Surrogate-model predictions

1. 4H-SiC (P63mc), Cl on C's site next to Ti on Si's site: ML-predicted HSE (remark: shallow levels aren't counted) (3+/2+) triple donor level above the valence band 1.33 eV